Surrogate-model predictions

* 4H-SiC, Co_i diffusion, net charge 0: surrogate r2SCAN meta-GGA migration barrier 1.58 eV
* α-quartz SiO2, Fe_i diffusion, net charge 0: estimated r2SCAN meta-GGA migration barrier 0.3 eV
* YOF (R-3m), Cr migration by the interstitial mechanism, rhombohedral, charge +2: ML-HSE06 hybrid DFT migration barrier 1.96 eV
* tetragonal SnO, S_i diffusion, doubly positive: ML-r2SCAN meta-GGA migration barrier 1.06 eV
* WC-type TaN, vacancy-assisted diffusion of substitutional Re on N sites: estimated r2SCAN meta-GGA migration barrier 4.89 eV
* zincblende ZnS, vacancy-assisted diffusion of substitutional Si on Zn sites, doubly negative: surrogate r2SCAN meta-GGA migration barrier 1.79 eV
* diamond-cubic Si, Fe_i diffusion, doubly positive: estimated r2SCAN meta-GGA migration barrier 0.72 eV
* AlAs (F-43m), Sn migration by the interstitial mechanism, zinc-blende, charge +2: surrogate r2SCAN meta-GGA migration barrier 1.31 eV
* monoclinic HfO2, Pd_i diffusion, net charge +4: ML-r2SCAN meta-GGA migration barrier 3.54 eV
* hexagonal La2O3, Cl_i diffusion, singly positive: ML-r2SCAN meta-GGA migration barrier 1.11 eV
* θ-Al2O3, vacancy-assisted diffusion of substitutional Nb on Al sites, singly negative: ML-predicted r2SCAN meta-GGA migration barrier 2.83 eV
* rutile SnO2, vacancy-assisted diffusion of substitutional Ge on Sn sites, net charge -4: estimated r2SCAN meta-GGA migration barrier 2.35 eV
* diamond-cubic C, Si_i diffusion, doubly positive: ML-predicted HSE06 hybrid DFT migration barrier 3.55 eV
* rocksalt TaC, vacancy-assisted diffusion of substitutional Re on Ta sites: ML-predicted r2SCAN meta-GGA migration barrier 4.77 eV
* monoclinic ZrO2, vacancy-assisted diffusion of substitutional Be on Zr sites, net charge -6: ML-r2SCAN meta-GGA migration barrier 1.86 eV
* zincblende GaSb, Au_i diffusion, singly negative: ML-r2SCAN meta-GGA migration barrier 0.72 eV
* GaP (F-43m), B migration by the vacancy mechanism, zinc-blende, on Ga's site, paired with a vacancy of Ga, charge -3: surrogate r2SCAN meta-GGA migration barrier 2.32 eV
* β-Ga2O3, Si_i diffusion, doubly positive: ML-estimated r2SCAN meta-GGA migration barrier 1.08 eV
* ordered zincblende In0.5Ga0.5As, Cr_i diffusion, doubly positive: surrogate r2SCAN meta-GGA migration barrier 0.61 eV
* zircon-type ZrSiO4, Be_i diffusion, doubly positive: estimated HSE06 hybrid DFT migration barrier 0.4 eV
* CaF2 (Fm-3m), vanadium migration by the interstitial mechanism, fluorite-type, charge +1: ML-predicted r2SCAN meta-GGA migration barrier 1.61 eV
* zincblende InP, Ru_i diffusion, net charge 0: ML-r2SCAN meta-GGA migration barrier 0.96 eV
* CdTe (F-43m), Ca migration by the interstitial mechanism, zinc-blende, charge +2: ML-estimated HSE06 hybrid DFT migration barrier 0.93 eV
* orthorhombic YF3, Zr_i diffusion, net charge +4: ML-predicted r2SCAN meta-GGA migration barrier 2.39 eV